Learned estimates of DFT results for materials that may not exist (not calculations).

[ML-r2SCAN+rVV10 with HSE06 band edges] Pm-3m ThTe(110) on F-43m AlP(110) (remark: this method failed a lab check): Schottky barrier Φn = 0.5 eV
[ML-r2SCAN+rVV10 with HSE06 band edges] Sr₂GeSe₄ (010) contacted by MoB (001) (remark: this method failed a lab check): Schottky barrier Φn = 0.8 eV
[ML-r2SCAN+rVV10 with HSE06 band edges] Bi₂Te₃ (0001) contacted by Y₂BiO₂ (001), lattice match 2 (remark: this method failed a lab check): Schottky barrier Φn = -0.9 eV
[ML-r2SCAN+rVV10 with HSE06 band edges] NaCl (100) contacted by Al (111) (remark: this method failed a lab check): Schottky barrier Φn = 2.8 eV
[ML-r2SCAN+rVV10 with HSE06 band edges] ScInO₃ (110) [Pnma] contacted by HfSiS (001) (remark: this method failed a lab check): Schottky barrier Φn = 1.6 eV
[ML-r2SCAN+rVV10 with HSE06 band edges] Pm-3m ScRh3(111) on Pmc21 AlGaN2(010) [wurtzite (10-10)] (remark: this method failed a lab check): Schottky barrier Φn = 2.2 eV
[ML-r2SCAN+rVV10 with HSE06 band edges] Al₇S₁₀ (01-12) [R32] contacted by MnSb (10-10) (remark: this method failed a lab check): Schottky barrier Φn = 1.7 eV
[ML-r2SCAN+rVV10 with HSE06 band edges] LaLuO₃ (111) contacted by TiB₂ (10-12) (remark: this method failed a lab check): Schottky barrier Φn = 2.6 eV